Approximate values from a learned model for real and hypothetical materials:

Within ML-r²SCAN with HSE06 band edges, the point defect Mg_i in NiMg3O4 [Cm] (optimal growth conditions for forming the defect) (remark: further charges may be stable) is found to have a formation energy with Fermi level in mid gap of 4.01 eV.